Surrogate-model predictions

[ML-predicted r2SCAN+rVV10] AgAlTe2 (101) [I-42d] covered by NbTe4 (100) [P4/mcc] (remark: this method failed a lab check: work of separation): interfacial work of separation = 0.32 J/m2
[ML-predicted r2SCAN+rVV10] AlB2 (0001) [P6/mmm] covered by Zr2InN (0001) [P63/mmc]: interfacial work of separation = 4.97 J/m2
[ML-predicted r2SCAN+rVV10] TaGe2 (10-11) [P6222] covered by YB2 (10-11) [P6/mmm]: interfacial work of separation = 2.5 J/m2
[ML-predicted r2SCAN+rVV10] TaSi2 (10-11) [P6422] covered by Pb (100) [Fm-3m]: interfacial work of separation = 1.59 J/m2
[ML-predicted r2SCAN+rVV10] P4/nmm ThOTe(001) on F-43m BP(100): interfacial work of separation = 0.4 J/m2
[ML-predicted r2SCAN+rVV10] SrS2 (001) [I4/mcm] covered by SrGa4 (112) [I4/mmm] (remark: this method failed a lab check: work of separation): interfacial work of separation = 1.77 J/m2
[ML-predicted r2SCAN+rVV10] PrMg (110) [Pm-3m] covered by PtIn2 (111) [Fm-3m]: interfacial work of separation = 2.03 J/m2
[ML-predicted r2SCAN+rVV10] BaAgP (10-12) [P63/mmc] covered by ZnTe (110) [F-43m]: interfacial work of separation = 0.97 J/m2
[ML-predicted r2SCAN+rVV10] MnO2 (110) [P42/mnm] covered by Cu2ZnGeSe4 (101) [I-42m]: interfacial work of separation = 1.26 J/m2
[ML-predicted r2SCAN+rVV10] NbAs (001) [I41md] covered by Na (111) [Im-3m]: interfacial work of separation = 1.4 J/m2
[ML-predicted r2SCAN+rVV10] I41/amd ThSiO4(110) on 4H SiC(10-10): interfacial work of separation = 1.5 J/m2
[ML-predicted r2SCAN+rVV10] Fm-3m TiC(100) on F-43m ScAuSn(100) (remark: this method failed a lab check: work of separation): interfacial work of separation = 1.43 J/m2
[ML-predicted r2SCAN+rVV10] LaFeO3 (100) [Pnma] covered by ZrB2 (10-11) [P6/mmm] (remark: this method failed a lab check: work of separation): interfacial work of separation = 2.32 J/m2
[ML-predicted r2SCAN+rVV10] Pmmn Cu3Al(001) on R-3c Zr3O(0001): interfacial work of separation = 3.68 J/m2
[ML-predicted r2SCAN+rVV10] Ag (110) [Fm-3m] covered by Ni (111) [Fm-3m]: interfacial work of separation = 2.48 J/m2
[ML-predicted r2SCAN+rVV10] LiOH (001) [P4/nmm] covered by SrN2O6 (100) [Pa-3]: interfacial work of separation = 0.2 J/m2
[ML-predicted r2SCAN+rVV10] KErS2 (0001) [R-3m] covered by Tm (10-10) [P63/mmc] (remark: this method failed a lab check: work of separation): interfacial work of separation = 0.76 J/m2
[ML-predicted r2SCAN+rVV10] La2O2Se (0001) [P-3m1] covered by Hf5Ge3 (0001) [P63/mcm] (remark: this method failed a lab check: work of separation): interfacial work of separation = 1.76 J/m2
[ML-predicted r2SCAN+rVV10] I-4 Ni3P(110) on Pm-3m Pd3Sn(100): interfacial work of separation = 3.02 J/m2
[ML-predicted r2SCAN+rVV10] Li (110)/C54-type TiSi2 (111) (remark: this method has passed no lab check, and failed one on pairs that react): interfacial work of separation = 1.78 J/m2
[ML-predicted r2SCAN+rVV10] SrPd5 (10-10) [P6/mmm] covered by Ti2C (111) [Fd-3m]: interfacial work of separation = 5.07 J/m2
[ML-predicted r2SCAN+rVV10] Pt2Si3 (10-10) [P63/mmc] covered by ScAl3 (110) [Pm-3m]: interfacial work of separation = 2.54 J/m2
[ML-predicted r2SCAN+rVV10] BaGeF6 (01-12) [R-3m] covered by Lu2Ti2O7 (110) [Fd-3m]: interfacial work of separation = 0.76 J/m2
[ML-predicted r2SCAN+rVV10] Bi4O7 (010) [P-1] covered by Sr2PdO3 (001) [Immm]: interfacial work of separation = 0.57 J/m2